A fitted model's guesses for possibly hypothetical materials (not simulated directly):

With ML-r2SCAN+rVV10, we obtain for cubic CaS(100)/orthorhombic La3TaO7(100) (remark: this method failed a lab check) a W_sep of 0.83 J/m2.

With ML-r2SCAN+U, we obtain for As1 O6 Ti1 V1 (P4_2nm) (calculated at 300 K) an isotopically pure lattice thermal conductivity of 11.0 W/m·K.

Calculations on Be replacing Al in Al2 Mg1 S2 Se1 Te1 (R3m) with an ML model of the study of a defect (r2SCAN+rVV10, against HSE06's band edges, with one trapped carrier's self-interaction removed) (remark: further charges may be stable) yield a defect formation energy (DFE) with EF at the center of the band gap, under defect-favoring growth conditions of 0.44 eV.

Calculations on a solid solution of yttrium in silver at a temperature of 500 K with ML-r²SCAN yield a segregation free energy at grain boundaries (ΔF_seg) of -0.43 eV.

With ML-DD-RSH-CAM, we obtain for a Se vacancy in K1 Li1 Se1 (P4/nmm) (remark: further charges may be stable) a (0/+1) thermodynamic transition level above the valence band edge of 3.07 eV.

With ML-r2SCAN+rVV10, we obtain for Sb2Te3 monolayer on a Ta(110) electrode an unrelaxed interfacial cleavage energy of 4.02 J/m2.

With ML-r2SCAN+rVV10, we obtain for Te3 Th1 Tl2 (Pnma) (remark: without LO-TO splitting) a highest phonon wavenumber at q = 0 (without LO–TO splitting) of 149 cm⁻¹.

With ML-r2SCAN+rVV10, we obtain for monoclinic ScAl3N4(010) [wurtzite (11-20)]/cubic In2O3(100), fit 2 (remark: this method failed a lab check) a W_sep of 1.99 J/m2.

Calculations on a-Bi0.63Ta0.37O1.87 with ML-r2SCAN+rVV10 (remark: a learned potential made the glass) yield a gravimetric density of 8.45 g/cm³.

With ML-r2SCAN+rVV10 with HSE06 band edges, we obtain for P63/mmc NiSb(10-11) on I4/mmm Ba2HfS4(001) (remark: this method failed a lab check) a Schottky barrier Φn of -0.29 eV.

With ML-r²SCAN, we obtain for amorphous Ni0.76Si0.1B0.07P0.07 alloy (remark: a learned potential made the glass) a gravimetric density of 8.02 g/cm³.

Calculations on Al(111) on Si-ended Ti3SiC2(0001) (312 MAX structure) with ML-r2SCAN+rVV10 (remark: this method failed a lab check) yield a W_sep of 2.33 J/m2.

Calculations on Fe1 Ge1 Pd9 Pt4 Sb2 (C222) with ML-r²SCAN yield a shear modulus G of 51 GPa.

Calculations on monolayer MoTe2 on Fe(100) with ML-r2SCAN+rVV10 yield an unrelaxed interfacial cleavage energy of 1.21 J/m2.

Calculations on a-Sn0.81Zn0.11Ge0.08O1.89 with ML-r2SCAN+rVV10 (remark: a learned potential made the glass) yield a per-atom formation energy of -1.71 eV atom⁻¹.

Calculations on LaBSb3Pd16 (P-62m) with ML-r²SCAN yield a formation energy of -0.45 eV atom⁻¹.

Calculations on a-CaSiOxNy (Ca:Si = 57:43, O:N = 60:40) with ML-r2SCAN+rVV10 (remark: a learned potential made the glass) yield a Young's modulus E of 97 GPa.

With ML-r²SCAN, we obtain for Al15 Au12 Zn10 (Pmma) a bulk modulus of 113 GPa.

With ML-r2SCAN+U, we obtain for Cr1 Ir1 O4 (Cmmm) an estimated electronic band gap of 0.00 eV.

With ML-r2SCAN+rVV10 with HSE06 band edges, we obtain for the cubic ZnAl2O4(110)/tetragonal CuBSe2(101) heterojunction a VBM of ZnAl2O4 relative to CuBSe2 of -3.24 eV.

Calculations on the amorphous B0.8Ba0.2O1.4/GaN heterojunction with ML-r2SCAN with hybrid band edges (remark: a learned potential made the glass; this method failed a lab check) yield an electron tunneling barrier of 3.34 eV.

With an ML model of the study of adsorption in HSE06+D4 (starting from r2SCAN+rVV10's structures), we obtain for a (1 1 0)-oriented C1 Co1 Pd1 Y2 surface (P4/mmm) a sulfur adsorption energy E_ads at the HSE06-D4 level of -3.25 eV.

With ML-r²SCAN, we obtain for LaZr2Ti18Zn3 (P-3m1) a shear modulus G of 42.5 GPa.

With ML-r2SCAN+rVV10, we obtain for bilayer Ni2BiTe2 (remark: this method failed a lab check) a work of separation W_sep of 0.443 J/m2.

Calculations on Mn2 O17 Rh2 Ta2 V2 (P4_2nm) with ML-r2SCAN+U yield a shear modulus G of 106 GPa.

Calculations on Nb(110) on TaN(10−11) (ε-TaN structure) with ML-r2SCAN+rVV10 (remark: this method failed a lab check) yield a W_sep of 4.03 J/m2.

With ML-r2SCAN+rVV10, we obtain for Ag1 Al2 Br8 Cs1 (C2/c) an estimated electronic band gap of 3.67 eV.

With ML-r2SCAN+rVV10, we obtain for a-HfZrOxNy (Hf:Zr = 94:6, O:N = 50:50) (remark: a learned potential made the glass) a Young's modulus E of 166 GPa.

Calculations on Ba1 F10 Te2 (C2/c) with ML-r2SCAN+rVV10 yield an estimated electronic band gap of 5.60 eV.

With ML-r2SCAN+rVV10, we obtain for P42/mnm TaO2(100) on R-3m NaErS2(10-14) (remark: this method failed a lab check) a W_sep of 0.80 J/m2.

Calculations on Si replacing Ga in ordered Ga0.25Al0.75N (P-43m) with ML-HSE06 (remark: further charges may be stable) yield a (0/+1) thermodynamic transition level above the valence band edge of 4.59 eV.

With ML-r2SCAN with HSE06's shift, we obtain for amorphous Ta46La28Zr21Te5 oxide (remark: a learned potential made the glass; this method failed a lab check) an estimated Tauc gap of 4.75 eV.